Learned estimates of DFT results for materials that may not exist

[ML-r2SCAN] a-SiO2/a-HfO2 heterostructure with a ternary oxide interlayer of 50 cation% Be and 50 cation% U (remark: a learned potential made the glass; this method failed a lab check; the HfO2 is largely crystalline): shift in threshold voltage = -0.06 V
[ML-r2SCAN] a-SiO2/a-HfO2 heterostructure with a ternary oxide interlayer of 75 cation% C and 25 cation% Pr (remark: a learned potential made the glass; this method failed a lab check; the HfO2 is largely crystalline): shift in threshold voltage = -0.62 V
[ML-r2SCAN] amorphous SiO2/HfO2 with an oxide layer of 75% Th and 25% Y (remark: a learned potential made the glass; this method failed a lab check; the HfO2 is largely crystalline): shift in threshold voltage = -0.38 V
[ML-r2SCAN] a-SiO2/a-HfO2 heterostructure with a ternary oxide interlayer of 50 cation% Ca and 50 cation% Gd (remark: a learned potential made the glass; this method failed a lab check; the HfO2 is largely crystalline): shift in threshold voltage = -0.69 V
[ML-r2SCAN] a-SiO2/a-HfO2 heterostructure with a ternary oxide interlayer of 50 cation% Be and 50 cation% Gd (remark: a learned potential made the glass; this method failed a lab check; the HfO2 is largely crystalline): shift in threshold voltage = -0.23 V
[ML-r2SCAN] a-SiO2/a-HfO2 heterostructure with a ternary oxide interlayer of 50 cation% La and 50 cation% Gd (remark: a learned potential made the glass; this method failed a lab check; the HfO2 is largely crystalline): shift in threshold voltage = -0.56 V
[ML-r2SCAN] a-SiO2/a-HfO2 heterostructure with a ternary oxide interlayer of 75 cation% Ho and 25 cation% Cs (remark: a learned potential made the glass; this method failed a lab check; the HfO2 is largely crystalline): shift in threshold voltage = -0.70 V
[ML-r2SCAN] amorphous SiO2/HfO2 with an oxide layer of 75% C and 25% Y (remark: a learned potential made the glass; this method failed a lab check; the HfO2 is largely crystalline): shift in threshold voltage = -0.50 V